These calculated values have been blurred a little, so none is exact.

With the approximate DFT (r2SCAN) functional, the shift of the band offsets (AlN less GaN) for substitutional P on the N site at the AlN/GaN(0001) interface (sheet concentration of 0.71×10¹⁴ atoms/cm²) works out to -0.05 eV.
The approximate hybrid DFT (HSE06) functional places the shift of the band offsets (In0.25Ga0.75N less GaN) for Al in place of Ga or In at the interface of In0.25Ga0.75N on GaN(0001) (2.85×10¹⁴ per cm²) at about 0.05 eV.
In the approximate hybrid DFT (HSE06) description of B substituting for Ga or In at the In₀.₂₅Ga₀.₇₅As/GaAs(001) interface (sheet concentration of 1.56×10¹⁴ atoms/cm²), the shift of the band offsets (In0.25Ga0.75As less GaAs) is 0.01 eV.
In the approximate DFT (r2SCAN) description of Mn substituting for Ga or In at the In₀.₂₅Ga₀.₇₅N/GaN(0001) interface (sheet concentration of 2.85×10¹⁴ atoms/cm²) (remark: a nearly equal site gives another shift), the shift of the band offsets (In0.25Ga0.75N less GaN) is about 0.1 eV.
What does approximate hybrid DFT (HSE06) give for the shift of the band offsets (In0.25Ga0.75N less GaN) of B substituting for Ga or In at the In₀.₂₅Ga₀.₇₅N/GaN(0001) interface (sheet concentration of 2.85×10¹⁴ atoms/cm²)? -0.2 eV.
For Sc_Al, Sc_Ga or Sc_In at the In₀.₅Al₀.₅As/In₀.₅Ga₀.₅As(001) interface (sheet concentration of 1.44×10¹⁴ atoms/cm²), approximate hybrid DFT (HSE06) gives the shift of the band offsets (In0.5Al0.5As less In0.5Ga0.5As) as 0.0 eV.
Next is N in place of As or P at the interface of In0.5Al0.5As on InP(001) (0.72×10¹⁴ per cm²), where approximate DFT (r2SCAN) puts the shift of the band offsets (In0.5Al0.5As less InP) at 0.01 eV.
The approximate hybrid DFT (HSE06) shift of the band offsets (In0.25Ga0.75N less GaN) for Sc substituting for Ga or In at the In₀.₂₅Ga₀.₇₅N/GaN(0001) interface (sheet concentration of 2.85×10¹⁴ atoms/cm²) (remark: a nearly equal site gives another shift) is 0.13 eV.
Our approximate DFT (r2SCAN) estimate of the shift of the band offsets (AlAs less GaAs) for B substituting for Al or Ga at the AlAs/GaAs(001) interface (sheet concentration of 1.56×10¹⁴ atoms/cm²) is 0.0 eV.
We report the approximate DFT (r2SCAN) shift of the band offsets (Ge less Si) for the Ge/Si(111) heterostructure with an interfacial Ge or Si atom replaced by Sn (sheet concentration of 0.65×10¹⁴ atoms/cm²) as -0.01 eV.
The approximate DFT (r2SCAN) functional places the shift of the band offsets (In0.5Al0.5As less InP) for N substituting for As or P at the In₀.₅Al₀.₅As/InP(001) interface (sheet concentration of 0.72×10¹⁴ atoms/cm²) at about 0.0 eV.
For Mn substituting for Al or Ga at the Al₀.₂₅Ga₀.₇₅N/GaN(0001) interface (sheet concentration of 2.85×10¹⁴ atoms/cm²), the shift of the band offsets (Al0.25Ga0.75N less GaN) at the approximate hybrid DFT (HSE06) level of theory is about 0.09 eV.
